Neural-network predictions (not first-principles results):

According to ML-r²SCAN+rVV10, Pb3SnIn2Ta2S13 in Immm has a gap slope with pressure of -34 meV/GPa. According to ML-r²SCAN+U, Hf3Ga2Mn3O12 in Ia-3d has a gap slope with pressure of 9 meV/GPa. According to ML-r²SCAN+U, NbCoRa4O8 in Cmmm has a gap slope with pressure of -3 meV/GPa. At the ML-r²SCAN+rVV10 level, PdIrCs2Cl8 in Fm-3m shows a gap slope with pressure of -70 meV/GPa. At the ML-r²SCAN+rVV10 level, C22H28Rb2O14 in P-1 shows a gap slope with pressure of -76 meV/GPa. According to ML-r²SCAN, SnV7Al7MgK2O14 in P1 has a gap slope with pressure of 19 meV/GPa. According to ML-r²SCAN, Li11N4H in P63mc has a gap slope with pressure of 46 meV/GPa. At the ML-r²SCAN level, Na2SnTeO6 in P-31c shows a gap slope with pressure of 54 meV/GPa. At the ML-r²SCAN+rVV10 level, C3H5SrOS2 in P21/c shows a gap slope with pressure of -18 meV/GPa. At the ML-r²SCAN+rVV10 level, Cu3Y3Li10O12 in C2/m shows a gap slope with pressure of -1 meV/GPa. At the ML-r²SCAN+rVV10 level, Tm2ErRb3Te6 in P2/c (remark: 4f levels left out) shows a gap slope with pressure of -83 meV/GPa. At the ML-r²SCAN+rVV10 level, BaSn(BO3)2 in R-3 shows a gap slope with pressure of 60 meV/GPa. According to ML-r²SCAN, GaYSrO4 in Pbcm has a gap slope with pressure of 36 meV/GPa. According to ML-r²SCAN+U, GaAlTeO6 in P42nm has a gap slope with pressure of 52 meV/GPa. According to ML-r²SCAN, NaCaSiO4Li in P21 has a gap slope with pressure of 76 meV/GPa. At the ML-r²SCAN level, GaLa3O6 in Cmc21 shows a gap slope with pressure of 22 meV/GPa. At the ML-r²SCAN+U level, AgNi3Fe2O6 in Ama2 shows a gap slope with pressure of 0 meV/GPa. At the ML-r²SCAN+rVV10 level, C10H12O3N2 in P1 shows a gap slope with pressure of -98 meV/GPa. At the ML-r²SCAN level, Na3La2(FeO3)3 in Pmn21 shows a gap slope with pressure of -23 meV/GPa. According to ML-r²SCAN, GaInAg2S4 in I-4 has a gap slope with pressure of 33 meV/GPa. According to ML-r²SCAN+rVV10, CuGe8H4N2ClO in P-1 has a gap slope with pressure of -72 meV/GPa. At the ML-r²SCAN level, Cd4MgLaB5O14 in Cc shows a gap slope with pressure of 45 meV/GPa.